ML-r2SCAN gives Mg5Ti4GaSi10 (I212121) a mean linear thermal expansion at 300 K of 12 ppm/K.
ML-r2SCAN predicts that Sc3Ga3Tl (Fd-3m) has a phonon-limited resistivity at 300 K of 107 μΩ cm.